# Neural-network predictions for real and hypothetical materials (not calculations)

With ML-r2SCAN+U, we obtain for RaNiP2O7 (P21/c) (remark: without LO-TO splitting) an ω_max(Γ) of 1214 cm^-1.

With ML-r2SCAN+rVV10, we obtain for Rh2InSe (P21/m, no. 11) (remark: without LO-TO splitting) an ω_max(Γ) of 258 cm^-1.

Calculations on LaY3Te2SeS4 (R3m) with ML-r2SCAN+rVV10 (remark: without LO-TO splitting) yield an ω_max(Γ) of 298 cm^-1.

Calculations on Ba2Sb7Cl (P21/m, no. 11) with ML-r2SCAN+rVV10 (remark: without LO-TO splitting) yield an ω_max(Γ) of 193 cm^-1.

With ML-r2SCAN+U, we obtain for MoMgF5 (P21/c, no. 14) (remark: without LO-TO splitting) an ω_max(Γ) of 629 cm^-1.

Calculations on Al6Ru2B (P-62m) with ML-r2SCAN (remark: without LO-TO splitting) yield an ω_max(Γ) of 578 cm^-1.

Calculations on InNaP2S7 (C2, no. 5) with ML-r2SCAN+rVV10 (remark: without LO-TO splitting) yield an ω_max(Γ) of 598 cm^-1.

Calculations on Al2Cd2Te2S3 (Pmma, no. 51) with ML-r2SCAN+rVV10 (remark: without LO-TO splitting) yield an ω_max(Γ) of 505 cm^-1.